Approximate values from a learned model (not calculations).

[ML-HSE06 with spin–orbit coupling] junction between CdTe₀.₂₅Se₀.₇₅ and Hg₀.₆₂₅Cd₀.₃₇₅S₀.₈₁₂₅Te₀.₁₈₇₅, pseudomorphic on ZnTe(001) (remark: this method failed a lab check): electron barrier from the first layer into the second = -0.64 eV